Estimated by a model fitted to DFT

| crystal | space group | case | functional | result |
|---|---|---|---|---|
| Hf0.5Zr0.5O2 in hafnia's polar orthorhombic form, with Hf and Zr in alternate (001) planes | - | nearest-neighbour configuration of one Lu atom in place of a host Zr atom and a single Li atom replacing Hf | ML-HSE06 | binding energy in the neutral charge state 1.13 eV |
| diamond-cubic Ge | Fd-3m | Pt_Ge-C_i complex | estimated HSE06 | binding energy with pair and constituents neutral 1.34 eV |
| 4H-SiC | - | nearest-neighbor pair of a Pt atom occupying a C site and B at a Si site | estimated HSE06 | binding energy of the complex formed via B_Si(-1) + Pt_C(0) → B_Si–Pt_C(-1) 1.53 eV |
| diamond (C) | - | nearest-neighbour configuration of the Te_C substitutional defect and a vacant C site | surrogate HSE06 | reaction energy gain for Te_C(0) + v_C(-2) → Te_C–v_C(-2) 10.82 eV |
| bixbyite In2O3 | - | Be on In's site next to Zr on In's site | estimated HSE06 | Fermi-level-dependent binding energy at the host's own trapped hole's level -0.06 eV |
| α-CaF2 | - | Nb on Ca's site next to interstitial Cr | ML-HSE06 | binding energy (positive if they attract) (Nb_Ca(+3) + Cr_i(+2) → Nb_Ca–Cr_i(+5)) -1.47 eV |
| crystalline InGaZnO4, with Ga and Zn ordered in rows | - | Be_In-O_i complex | ML-predicted HSE06 | defect-pair binding energy for Be_In(0) + O_i(+1) → Be_In–O_i(+1) 1.37 eV |
| wurtzite GaN | - | S_N substitution next to Sb on the Ga site | ML-predicted HSE06 | binding energy (Fermi level at the conduction band's bottom) -0.67 eV |